# Learned estimates of DFT results for materials that may not exist (not simulated directly)

* Mo₃Si contact on O-terminated diamond(110): ML-r²SCAN interfacial energy γ -1.12 J m-2
* Ti5Si3 on BeTe(110): ML-r²SCAN interfacial energy γ 1.01 J m-2
* ZrPt₃ contact on CdZnTe₂(001): ML-r²SCAN interfacial energy γ 1.08 J m-2
* TaRu contact on Si(111), with interfacial Ba: ML-r²SCAN interfacial energy γ -0.13 J m-2
* ErZn₁₂ contact on 4H-SiC(0001): ML-r²SCAN interfacial energy γ 1.87 J m-2
* VNi₂ contact on ZnSe(001): ML-r²SCAN interfacial energy γ 1.32 J m-2
* HfGa₃ contact on AlGaN₂(0001): ML-r²SCAN interfacial energy γ 0.84 J m-2
* VN contact on GaAs(110): ML-r²SCAN interfacial energy γ 1.07 J m-2
* PdGe contact on InAlAs₂(001): ML-r²SCAN interfacial energy γ 0.77 J m-2
* Os contact on α-Ga₂O₃(0001): ML-r²SCAN interfacial energy γ 3.20 J m-2
* LaGa₂ contact on CdTe(110): ML-r²SCAN interfacial energy γ -0.16 J m-2
* ErSi contact on Ga₂AsSb(001): ML-r²SCAN interfacial energy γ -0.11 J m-2
* Re contact on AlGaSb₂(001): ML-r²SCAN interfacial energy γ 1.34 J m-2
* V₂C contact on AlN(10-10): ML-r²SCAN interfacial energy γ 2.91 J m-2
* PtCoO₂ contact on 3C-SiC(100): ML-r²SCAN interfacial energy γ -2.74 J m-2
* Ta₂AlC contact on 3C-SiC(100): ML-r²SCAN interfacial energy γ 1.53 J m-2
* ZrGa on ZnTe(110): ML-r²SCAN interfacial energy γ 0.42 J m-2
* HfSi contact on F-terminated diamond(110): ML-r²SCAN interfacial energy γ -3.34 J m-2
* V₃Pt contact on Si(110): ML-r²SCAN interfacial energy γ 0.44 J m-2
* AuSb₂ contact on BeTe(001): ML-r²SCAN interfacial energy γ 0.71 J m-2
* RuAl contact on AlN(10-10): ML-r²SCAN interfacial energy γ 2.54 J m-2
* LaTe contact on GaP(110): ML-r²SCAN interfacial energy γ 0.43 J m-2
* NbCrN contact on ZnTe(001): ML-r²SCAN interfacial energy γ 0.38 J m-2
* RhSn contact on BeTe(001): ML-r²SCAN interfacial energy γ 0.94 J m-2